B22H30PtS4 in P-1, #2 | ML-r²SCAN+rVV10 | electron effective mass 5.4 m0
BaAl2S4 in Cccm, #66 | ML-r2SCAN | electron effective mass 0.66 m0
Ti12Pt8Au5 in I4/mmm, #139 | ML-r2SCAN | G 65 GPa
Bi2SnF8 in C2/m, #12, (2 0 1) surface plane, from the bulk band edges | ML-HSE06 | valence band maximum below the vacuum level 7.45 eV
CaTiF6 in Fm-3m, #225 | ML-r2SCAN | hole effective mass mp* 6.4 m0
In2AlP3 in Cmc2_1, #36, (1 0 0) surface plane, from the bulk band edges | ML-r2SCAN | valence band maximum below the vacuum level 5.58 eV
MgPb7Te14 in P3 | ML-r2SCAN | B0 23.2 GPa
film of tetragonal WSi2(001) on SnSe(010) [Cmcm] | ML-r²SCAN+rVV10 with HSE06 band edges (remark: this method failed a lab check) | ΦBn 0.08 eV